Crystal	Space group	Method	Result
Sr2CdWO6	P21/c	ML-DFT (r2SCAN)	electronic polarizability volume 17.1 Å³ per formula unit
GeAsSe(001) (Pnna)/Si(111) (Fd-3m)	-	ML-r2SCAN+rVV10	interface dipole barrier 0.10 eV
CuDyGa2Zn	I4mm	ML-DFT (r2SCAN)	optical reflectivity R at 633 nm 56.0 %
GeMnN	P1	ML-DFT (r2SCAN)	largest site-resolved magnetic moment 3.28 Bohr magnetons
Ca2PdIrSb2	P-6m2	ML-r2SCAN+rVV10	optical reflectivity R at 550 nm 42.4 %
Be2P4SiSn	I-4	ML-DFT (r2SCAN)	electron effective mass along [001] 0.51 m_0
Ga2RhV	Imma	ML-DFT (r2SCAN)	small-sphere absorption in water over the 700–1350 nm range 4.94 μm²/μm³
LaNd6CoO12	C2	ML-r2SCAN and HSE06	elastic stiffness C66 51.3 GPa